Task: estimate the ML-r²SCAN+rVV10 with HSE06 band edges result for ML ZrSe2 in contact with ZrSiTe (remark: this method failed a lab check).
Answer: n-type Schottky barrier height 0.3 eV

Task: estimate the ML-r²SCAN result for intermetallic Ti3Zn2Ga [P4/mmm, No. 123].
Answer: intrinsic resistivity at 300 K 22 μΩ-cm

Q: What does ML-r²SCAN give for CsLi2As [Pmmn] (remark: without LO-TO splitting)?
A: The highest-frequency Γ mode without LO–TO splitting is 443 1/cm.

Q: What does ML-r²SCAN give for a (1 0 4) slab of thulium titanium germanide TmTi2Ge2 [I4/mmm, No. 139]?
A: The surface formation energy is 1.6 J/m².

Task: estimate the ML-r²SCAN result for amorphous (Al2O3)0.681(TiO2)0.319 (remark: a learned potential made the glass).
Answer: zero-frequency dielectric constant 11

Q: What does ML-r²SCAN+rVV10 with HSE06 band edges give for Fm-3m K2O(111) on Fm-3m PbSe(100)?
A: The barrier height for holes going from K2O to PbSe is 0.4 eV.

Task: estimate the ML-HSE06+SOC result for In0.8125Al0.1875As0.1875P0.8125/In0.3125Ga0.6875As0.3125P0.6875 on InP(001) (remark: this method failed a lab check).
Answer: barrier height for holes going from In0.8125Al0.1875As0.1875P0.8125 to In0.3125Ga0.6875As0.3125P0.6875 -0.3 eV

Q: What does ML-r²SCAN+U give for a neutral O vacancy defect (Vac_O) in sodium magnesium nickel oxide NaMg2NiO4 [Cmce, No. 64] (O-rich)?
A: The formation energy is 2.8 eV.

Task: estimate the ML-r²SCAN+rVV10 with HSE06 band edges result for ML WSi2N4 in contact with HfSiS (remark: this method failed a lab check).
Answer: n-type Schottky barrier height 1.8 eV

Task: estimate the ML-r²SCAN+rVV10 result for the (110) surface of LiRbI2 [I-42d].
Answer: IP 6.1 eV

Q: What does ML-r²SCAN give for Sr6Zn5Fe5Co6 [P42/mmc]?
A: The ΔEf is 0.1 eV/atom.

Task: estimate the ML-r²SCAN+rVV10 result for BaMo2Te2S6 [P-1, No. 2].
Answer: ΔEf -0.9 eV/atom